Estimated by a model fitted to DFT

1. Pbca PdS2(001)/P4/nmm AgLaOS(001): ML-estimated r2SCAN+rVV10 W_sep 0.96 J m-2
2. Pm-3m YbPd(111)/Fm-3m Co2FeAl(100): ML-estimated r2SCAN+rVV10 W_sep 2.93 J m-2
3. Im-3m Li(100)/Fm-3m Cu(110): ML-estimated r2SCAN+rVV10 W_sep 2.19 J m-2
4. I4/m Nb5Se4(110) on P-3m1 Li2CeP2(0001): ML-estimated r2SCAN+rVV10 (remark: this method failed a lab check: work of separation) W_sep 0.58 J m-2
5. Pm-3m LuMg(111)/Pm-3m Sc3InN(100): ML-estimated r2SCAN+rVV10 W_sep 2.13 J m-2
6. P4/mmm MnIr(101)/C2/c CaAl4O7(100): ML-estimated r2SCAN+rVV10 (remark: this method failed a lab check: work of separation) W_sep 1.25 J m-2
7. Cmcm HfGe2(001)/R-3m Sb2Te3(0001): ML-estimated r2SCAN+rVV10 (remark: this method failed a lab check: work of separation) W_sep 0.64 J m-2
8. I4_1/amd Mo2N(001)/Pnnm NiSb2(101): ML-estimated r2SCAN+rVV10 W_sep 1.89 J m-2
9. Os(0001) on HfC(001) (rock salt structure): ML-estimated r2SCAN+rVV10 (remark: this method has passed no lab check, and failed one on pairs that react) W_sep 3.42 J m-2
10. P63/mmc Lu(10-11) on Im-3m Nb(100): ML-estimated r2SCAN+rVV10 W_sep 3.58 J m-2
11. Ga(010) on YAlO3(100) (orthorhombic perovskite structure): ML-estimated r2SCAN+rVV10 (remark: this method failed a lab check: a work of adhesion's change between two substrates) W_sep 0.93 J m-2
12. P6_3/mmc Na3As(10-10)/R-3c CaCO3(0001): ML-estimated r2SCAN+rVV10 W_sep 0.77 J m-2
13. Mo2C(111) covered by Ce(001): ML-estimated r2SCAN+rVV10 (remark: this method has passed no lab check, and failed one on pairs that react) W_sep 3.72 J m-2
14. P4_2/mnm MgF2(110)/Fm-3m Na2O(110): ML-estimated r2SCAN+rVV10 W_sep 0.64 J m-2
15. I-4 ZnGa2Se4(100)/I-4 ZnAl2Se4(100): ML-estimated r2SCAN+rVV10 W_sep 1.33 J m-2
16. Pm-3m Pd3Sn(111)/P4/mmm TiAl(001): ML-estimated r2SCAN+rVV10 W_sep 4.08 J m-2
17. P-6m2 TaN(10-11)/Pm-3m NdZn(100): ML-estimated r2SCAN+rVV10 W_sep 3.16 J m-2
18. R-3c GaBO3(10-14)/Cmc2_1 Si2N2O(010): ML-estimated r2SCAN+rVV10 W_sep 1.2 J m-2
19. I4/mmm Sr3Ti2O7(001)/F-43m InAs(100): ML-estimated r2SCAN+rVV10 W_sep 0.65 J m-2
20. Ca(111) on NbC(110) (rock salt structure): ML-estimated r2SCAN+rVV10 (remark: this method has passed no lab check, and failed one on pairs that react) W_sep 3.06 J m-2
21. P6_3/mmc WB2(0001)/Pm-3m NdZn(110): ML-estimated r2SCAN+rVV10 W_sep 3.39 J m-2
22. Fm-3m ThSe(100) on R-3c GaF3(11-20): ML-estimated r2SCAN+rVV10 (remark: this method failed a lab check: work of separation) W_sep 1.89 J m-2
23. P6_3/mcm Sc5Ge3(10-10)/P4/mmm TiAl(110): ML-estimated r2SCAN+rVV10 W_sep 2.62 J m-2
24. I4/mcm Hf2Ge(211)/P2_13 PdGa(110): ML-estimated r2SCAN+rVV10 W_sep 2.89 J m-2